Crystal & Functional & Remark & Result \\
\hline
ZrO$_{2}$(100) (P4$_{2}$/nmc)/AgI(110) (F-43m) & ML-r2SCAN+rVV10 with HSE06 band edges & - & valence band offset E$_{v}$(ZrO$_{2}$) − E$_{v}$(AgI) -2.2 eV \\
Ba$_{2}$MgWO$_{6}$(100) (Fm-3m)/ZrCoBi(100) (F-43m) & ML-r2SCAN+rVV10 with HSE06 band edges & - & valence band offset E$_{v}$(Ba$_{2}$MgWO$_{6}$) − E$_{v}$(ZrCoBi) -3.0 eV \\
AlN(10-10) (P6$_{3}$mc)/AgGaTe$_{2}$(110) (I-42d) & ML-r2SCAN+rVV10 with HSE06 band edges & - & valence band offset E$_{v}$(AlN) − E$_{v}$(AgGaTe$_{2}$) -2.1 eV \\
Fm-3m BaF2(110) on Fd-3m Si(100) & ML-r2SCAN+rVV10 with HSE06 band edges & - & valence band offset E$_{v}$(BaF$_{2}$) − E$_{v}$(Si) -5.6 eV \\
GdGaO$_{3}$(001) (Pnma)/CaSnO$_{3}$(10-14) (R-3) & ML-r2SCAN+rVV10 with HSE06 band edges & 4f levels left out & valence band offset E$_{v}$(GdGaO$_{3}$) − E$_{v}$(CaSnO$_{3}$) 0.5 eV \\
Fm-3m SrSe(100) on Pmn21 AgCd2GaS4(100) & ML-r2SCAN+rVV10 with HSE06 band edges & - & valence band offset E$_{v}$(SrSe) − E$_{v}$(AgCd$_{2}$GaS$_{4}$) 0.2 eV \\
KAuO$_{2}$(010) (Pmmm)/CsS(101) (Immm) & ML-r2SCAN+rVV10 with HSE06 band edges & - & valence band offset E$_{v}$(KAuO$_{2}$) − E$_{v}$(CsS) -0.7 eV \\
Ia-3 Y2O3(110) on Pa-3 SrN2O6(110) & ML-r2SCAN+rVV10 with HSE06 band edges & - & valence band offset E$_{v}$(Y$_{2}$O$_{3}$) − E$_{v}$(SrN$_{2}$O$_{6}$) 1.9 eV \\
Li$_{2}$O(111) (Fm-3m)/Si(100) (Fd-3m), fit 2 & ML-r2SCAN+rVV10 with HSE06 band edges & - & valence band offset E$_{v}$(Li$_{2}$O) − E$_{v}$(Si) -2.7 eV \\
CuBr(110) (F-43m)/LaScO$_{3}$(100) (Pnma) & ML-r2SCAN+rVV10 with HSE06 band edges & - & valence band offset E$_{v}$(CuBr) − E$_{v}$(LaScO$_{3}$) 2.1 eV \\
InNbO$_{4}$(110) (P2/c)/InSe(0001) (R3m) & ML-r2SCAN+rVV10 with HSE06 band edges & - & valence band offset E$_{v}$(InNbO$_{4}$) − E$_{v}$(InSe) -2.2 eV \\
GeS(001) (Pnma)/AgAlO$_{2}$(10-10) (P6$_{3}$/mmc) & ML-r2SCAN+rVV10 with HSE06 band edges & - & valence band offset E$_{v}$(GeS) − E$_{v}$(AgAlO$_{2}$) 1.5 eV \\
CaTe(100) (Fm-3m)/Na$_{2}$HgO$_{2}$(001) (I4/mmm) & ML-r2SCAN+rVV10 with HSE06 band edges & - & valence band offset E$_{v}$(CaTe) − E$_{v}$(Na$_{2}$HgO$_{2}$) 1.9 eV \\
CaMnO$_{3}$(010) (Pnma)/MgI$_{2}$(0001) (P-3m1) & ML-r2SCAN+rVV10 with HSE06 band edges & - & valence band offset E$_{v}$(CaMnO$_{3}$) − E$_{v}$(MgI$_{2}$) -0.4 eV \\
MgCl$_{2}$(0001) (P-3m1)/Mg$_{2}$Si(110) (Fm-3m), fit 2 & ML-r2SCAN+rVV10 with HSE06 band edges & - & valence band offset E$_{v}$(MgCl$_{2}$) − E$_{v}$(Mg$_{2}$Si) -5.2 eV \\
ZnS(110) (F-43m)/Mg$_{3}$Sb$_{2}$(10-11) (P-3m1) & ML-r2SCAN+rVV10 with HSE06 band edges & - & valence band offset E$_{v}$(ZnS) − E$_{v}$(Mg$_{3}$Sb$_{2}$) -2.0 eV \\
ScAl$_{3}$N$_{4}$(010) (Cm) [wurtzite (11-20)]/MoSe$_{2}$(0001) (P6$_{3}$/mmc), fit 2 & ML-r2SCAN+rVV10 with HSE06 band edges & - & valence band offset E$_{v}$(ScAl$_{3}$N$_{4}$) − E$_{v}$(MoSe$_{2}$) -0.9 eV \\
C(111) (Fd-3m)/KErS$_{2}$(0001) (R-3m) & ML-r2SCAN+rVV10 with HSE06 band edges & 4f levels left out & valence band offset E$_{v}$(C) − E$_{v}$(KErS$_{2}$) -2.2 eV \\
BaCu$_{2}$O$_{2}$(100) (I4$_{1}$/amd)/CrCl$_{3}$(0001) (R-3) & ML-r2SCAN+rVV10 with HSE06 band edges & - & valence band offset E$_{v}$(BaCu$_{2}$O$_{2}$) − E$_{v}$(CrCl$_{3}$) 2.3 eV \\
SiO$_{2}$(100) (P4$_{1}$2$_{1}$2)/P$_{2}$O$_{5}$(100) (Pnma) & ML-r2SCAN+rVV10 with HSE06 band edges & - & valence band offset E$_{v}$(SiO$_{2}$) − E$_{v}$(P$_{2}$O$_{5}$) -0.2 eV \\
Sr$_{3}$BiN(100) (Pm-3m)/ZrO$_{2}$(001) (P4$_{2}$/nmc), fit 2 & ML-r2SCAN+rVV10 with HSE06 band edges & - & valence band offset E$_{v}$(Sr$_{3}$BiN) − E$_{v}$(ZrO$_{2}$) 4.5 eV \\
SrO$_{2}$(001) (I4/mmm)/PbI$_{2}$(0001) (P6$_{3}$mc) [4H polytype] & ML-r2SCAN+rVV10 with HSE06 band edges & - & valence band offset E$_{v}$(SrO$_{2}$) − E$_{v}$(PbI$_{2}$) 0.5 eV \\
P-31m CaSb2O6(10-12) on F-43m SiC(110) & ML-r2SCAN+rVV10 with HSE06 band edges & - & valence band offset E$_{v}$(CaSb$_{2}$O$_{6}$) − E$_{v}$(SiC) -2.9 eV \\
film of rhombohedral RbLaS2 (0001) on β-TeO3 (0001), coincidence cell 3 & ML-r2SCAN+rVV10 with HSE06 band edges & - & valence band offset E$_{v}$(RbLaS$_{2}$) − E$_{v}$(TeO$_{3}$) 2.3 eV \\